| formula | space group | method | bulk modulus K [GPa] |
|---|---|---|---|
| Y3Al12Si2Ir3Pd10 | P4/mmm | ML-r²SCAN | 151 |
| Y6Ru5Rh | Immm, #71 | ML-r²SCAN | 122 |
| AuTa6Se8 | R-3, #148 | ML-r²SCAN | 92 |
| ordered Hg0.5Zn0.5Te | P-4m2, #115 | ML-r²SCAN | 45.0 |
| Y5NaTe5 | C2/m, #12 | ML-r2SCAN+rVV10 | 54 |
| Hf2SnSe | P21/m, #11 | ML-r²SCAN | 106 |
| SbP7O20 | P1, #1 | ML-r²SCAN | 44.9 |
| CoSn15Te16 | P1, #1 | ML-r2SCAN+rVV10 | 31.6 |